1. Sr3Cr2O9 (space group C2/c): ML-HSE volume 13.9 A^3/atom
2. Sc₄Ga₂Nb intermetallic (space group R-3m, #166): ML-r²SCAN smallest principal plasma frequency 2.12 eV
3. V₃Nb₂Se (vanadium niobium selenide) (space group P-3m1, #164): ML-r2SCAN+rVV10 real dielectric function ε1(633 nm) 0.7
4. KUVO₆ (potassium uranium vanadium oxide) (space group P2₁/c, #14): ML-r2SCAN shifted to the HSE06 gap refractive index at 589 nm 1.97